formula, method, remark, result
"Si₁₋ₓGeₓ (x = 0.90625)/Al₀.₁₂₅Ga₀.₈₇₅P₀.₅Sb₀.₅ interface, coherently strained to (001)-oriented In₀.₃₇₅Al₀.₆₂₅As", ML-HSE06 with spin–orbit coupling, this method failed a lab check, conduction band offset ΔEc (positive if lower in Si₀.₀₉₃₇₅Ge₀.₉₀₆₂₅) 0.50 eV
In0.1875Ga0.8125Sb/Al0.9375Ga0.0625Sb on GaSb(110), ML-HSE06 with spin–orbit coupling, this method failed a lab check, conduction band offset ΔEc (positive if lower in In₀.₁₈₇₅Ga₀.₈₁₂₅Sb) 0.48 eV
"AlₓGa₁₋ₓSb (x = 0.25)/Al₀.₅₆₂₅Ga₀.₄₃₇₅As₀.₀₆₂₅Sb₀.₉₃₇₅ interface, coherently strained to (001)-oriented AlSb", ML-HSE06 with spin–orbit coupling, this method failed a lab check, conduction band offset ΔEc (positive if lower in Al₀.₂₅Ga₀.₇₅Sb) 0.24 eV
Al0.125Ga0.875N/In0.125Al0.4375Ga0.4375N on GaN(10−10), ML-HSE06 with spin–orbit coupling, this method failed a lab check, conduction band offset ΔEc (positive if lower in Al₀.₁₂₅Ga₀.₈₇₅N) -0.03 eV
Al0.9375Ga0.0625As0.5P0.5/In0.25Al0.25Ga0.5As0.8125Sb0.1875 on GaP(001), ML-HSE06 with spin–orbit coupling, this method failed a lab check, conduction band offset ΔEc (positive if lower in Al₀.₉₃₇₅Ga₀.₀₆₂₅As₀.₅P₀.₅) 0.18 eV
"InₓGa₁₋ₓAs (x = 0.6875)/AlAs₁₋ₓSbₓ (x = 0.5) interface, coherently strained to (001)-oriented ZnTe", ML-HSE06 with spin–orbit coupling, this method failed a lab check, conduction band offset ΔEc (positive if lower in In₀.₆₈₇₅Ga₀.₃₁₂₅As) 1.07 eV
In0.375Ga0.625As0.0625Sb0.9375/Al0.3125Ga0.6875P0.125Sb0.875 on GaSb(001), ML-HSE06 with spin–orbit coupling, this method failed a lab check, conduction band offset ΔEc (positive if lower in In₀.₃₇₅Ga₀.₆₂₅As₀.₀₆₂₅Sb₀.₉₃₇₅) 0.36 eV
"InₓGa₁₋ₓSb (x = 0.4375)/InₓAl₁₋ₓSb (x = 0.1875) interface, coherently strained to (001)-oriented GaSb", ML-HSE06 with spin–orbit coupling, this method failed a lab check, conduction band offset ΔEc (positive if lower in In₀.₄₃₇₅Ga₀.₅₆₂₅Sb) 0.56 eV
"HgₓCd₁₋ₓS (x = 0.0625)/InₓGa₁₋ₓSb (x = 0.5) interface, coherently strained to (001)-oriented CdTe", ML-HSE06 with spin–orbit coupling, this method failed a lab check, conduction band offset ΔEc (positive if lower in Hg₀.₀₆₂₅Cd₀.₉₃₇₅S) 0.29 eV
"Si₁₋ₓGeₓ (x = 0.96875)/In₀.₈₇₅Ga₀.₁₂₅As₀.₉₃₇₅P₀.₀₆₂₅ interface, coherently strained to (001)-oriented Si₀.₀₃₁₂₅Ge₀.₉₆₈₇₅", ML-HSE06 with spin–orbit coupling, this method failed a lab check, conduction band offset ΔEc (positive if lower in Si₀.₀₃₁₂₅Ge₀.₉₆₈₇₅) -0.50 eV
"InAs/InₓAl₁₋ₓAs (x = 0.125) interface, coherently strained to (001)-oriented GaAs", ML-HSE06 with spin–orbit coupling, this method failed a lab check, conduction band offset ΔEc (positive if lower in InAs) 0.81 eV
"InₓGa₁₋ₓAs (x = 0.375)/AlP₁₋ₓSbₓ (x = 0.75) interface, coherently strained to (001)-oriented GaAs", ML-HSE06 with spin–orbit coupling, this method failed a lab check, conduction band offset ΔEc (positive if lower in In₀.₃₇₅Ga₀.₆₂₅As) 0.29 eV
"InₓGa₁₋ₓAs (x = 0.9375)/In₀.₃₇₅Al₀.₆₂₅As₀.₅Sb₀.₅ interface, coherently strained to (001)-oriented In₀.₆₂₅Al₀.₃₇₅As", ML-HSE06 with spin–orbit coupling, this method failed a lab check, conduction band offset ΔEc (positive if lower in In₀.₉₃₇₅Ga₀.₀₆₂₅As) 1.11 eV
"Ge/GaAs₁₋ₓSbₓ (x = 0.9375) interface, coherently strained to (001)-oriented InP", ML-HSE06 with spin–orbit coupling, this method failed a lab check, conduction band offset ΔEc (positive if lower in Ge) 0.61 eV
"InₓGa₁₋ₓAs (x = 0.4375)/In₀.₄₃₇₅Al₀.₁₈₇₅Ga₀.₃₇₅As interface, coherently strained to (001)-oriented InP", ML-HSE06 with spin–orbit coupling, this method failed a lab check, conduction band offset ΔEc (positive if lower in In₀.₄₃₇₅Ga₀.₅₆₂₅As) 0.19 eV
Cd0.25Mg0.75S0.5625Te0.4375/In0.1875Al0.125Ga0.6875Sb on GaSb(110), ML-HSE06 with spin–orbit coupling, this method failed a lab check, conduction band offset ΔEc (positive if lower in Cd₀.₂₅Mg₀.₇₅S₀.₅₆₂₅Te₀.₄₃₇₅) 0.00 eV
"InₓAl₁₋ₓAs (x = 0.6875)/InP interface, coherently strained to (110)-oriented In₀.₅Al₀.₅As", ML-HSE06 with spin–orbit coupling, this method failed a lab check, conduction band offset ΔEc (positive if lower in In₀.₆₈₇₅Al₀.₃₁₂₅As) -0.01 eV
InSb/InAs on ZnTe(110), ML-HSE06 with spin–orbit coupling, this method failed a lab check, conduction band offset ΔEc (positive if lower in InSb) -0.75 eV
AlAs0.75P0.25/GaAs0.9375P0.0625 on GaAs(001), ML-HSE06 with spin–orbit coupling, this method failed a lab check, conduction band offset ΔEc (positive if lower in AlAs₀.₇₅P₀.₂₅) 0.07 eV
MgS0.8125Se0.1875/In0.3125Al0.6875As0.3125P0.6875 on AlP(001), ML-HSE06 with spin–orbit coupling, this method failed a lab check, conduction band offset ΔEc (positive if lower in MgS₀.₈₁₂₅Se₀.₁₈₇₅) -0.34 eV
"InAs/AlₓIn₁₋ₓSb (x = 0.125) interface, coherently strained to (001)-oriented Al₀.₃₇₅Ga₀.₆₂₅Sb", ML-HSE06 with spin–orbit coupling, this method failed a lab check, conduction band offset ΔEc (positive if lower in InAs) 0.91 eV
"InₓAl₁₋ₓAs (x = 0.75)/AlAs₁₋ₓSbₓ (x = 0.8125) interface, coherently strained to (001)-oriented GaSb", ML-HSE06 with spin–orbit coupling, this method failed a lab check, conduction band offset ΔEc (positive if lower in In₀.₇₅Al₀.₂₅As) 0.99 eV
"GaAs/InₓAl₁₋ₓSb (x = 0.3125) interface, coherently strained to (110)-oriented In₀.₃₇₅Al₀.₆₂₅As", ML-HSE06 with spin–orbit coupling, this method failed a lab check, conduction band offset ΔEc (positive if lower in GaAs) 0.42 eV
"Si₁₋ₓGeₓ (x = 0.5625)/Si₀.₀₆₂₅Ge₀.₈₄₃₇₅Sn₀.₀₉₃₇₅ interface, coherently strained to (001)-oriented Si₀.₇₅Ge₀.₂₅", ML-HSE06 with spin–orbit coupling, this method failed a lab check, conduction band offset ΔEc (positive if lower in Si₀.₄₃₇₅Ge₀.₅₆₂₅) 0.07 eV